Rough figures, taken from calculations and perturbed at random

When the nearest-neighbour configuration of one W atom in place of a host Hf atom and O at an interstitial site in monoclinic HfO2 is calculated with approximate HSE06 (remark: W_Hf–O_i(-2) is lower with its parts further apart), the ε(-1/-2) referenced to the valence band edge is 5.02 eV.